Rough figures, taken from calculations and perturbed at random.

Q: What is the approximate r²SCAN+rVV10 with HSE06 band edges conduction band offset of the film with respect to the substrate for P6_3/mmc LaSeF(0001)/R-3m YOF(0001)? A: -1.81 eV.
Using approximate r²SCAN+rVV10, we find that the ideal work of separation (W_sep) for P63/mmc Li3As(0001) on Fm-3m HgF2(111) is 3.2 J m⁻².
In this work, the band offset shift (In0.25Ga0.75As − GaAs) for Al in place of Ga or In at the interface of In0.25Ga0.75As on GaAs(001) (0.78×10¹⁴ per cm²) at the approximate r²SCAN level is about 0.01 eV.
Estimated upper bound on the 3D migration barrier for migration of the Sb interstitial in monoclinic Ga1 In1 O4 Zn1 (P2/m, ordered crystalline, q = +5) (remark: In r2SCAN a form with the displaced host atom further from the guest, or the host further rearranged, lies up to 0.8 eV below the lowest compact form; The lowest form's or the saddle's largest moves, in the smaller cell and then in HSE06, add up to over 0.8 Å, so HSE06's value is less sure) (approximate r²SCAN): 3.18 eV.
In this work, the E_b (positive means attraction) for neutral defects for a La(Hf)-P(Si) pair in tetragonal Hf1 O4 Si1 (I4_1/amd) at the approximate HSE level is 6.68 eV.
Q: What is the approximate r²SCAN metastable charge-state transition level (+/2+) referenced to the VBM for C on O's site next to W on In's site in bixbyite In2O3 (Ia-3) (remark: a level of C_O–W_In may be missing)? A: about 0.8 eV.
In approximate PBE0, the charge-state transition level (7+/8+) referenced to the VBM associated with a C(O)-W(In) pair in bixbyite In2O3 (Ia-3) (remark: the host may rearrange around C_O–W_In(+8); C_O–W_In(+8) may not be converged; C_O–W_In(+7) has rearranged away from the named sites; the host may rearrange around C_O–W_In(+7); C_O–W_In(+7) may not be converged; a level of C_O–W_In may be missing) is 0.99 eV.
Approximate r²SCAN predicts the E_b (positive means attraction) for V(O)^•• + H(i)^• → (V(O)-H(i))^••• for a V(O)-H(i) pair in alpha-quartz GeO2 (P3_121) (remark: v_O–H_i(+3) may not be converged) to be -0.58 eV.
When AlSb0.6875As0.3125/InAs, pseudomorphic on AlAs0.3125Sb0.6875(001) is treated with approximate HSE06 + SOC, the valence band offset of the first layer with respect to the second layer is about 0.2 eV.
The approximate r²SCAN+rVV10 with HSE06 band edges valence band offset of the bottom layer with respect to the top layer for a MoSe2/SiH van der Waals heterostructure (remark: this method failed a lab check: barrier for holes) is about 0.51 eV.
